crystal  space group  case  theory  remark  result
BaMg3Te4  #115  neutral tellurium vacancy defect (v_Te), tellurium chemical potential at its upper limit  ML-r2SCAN+rVV10  -  formation energy 3.59 eV
a-Al0.41Si0.21La0.19Hf0.19O1.7  -  -  ML-r2SCAN with HSE06's shift  a learned potential made the glass; this method failed a lab check  predicted Tauc gap 6.14 eV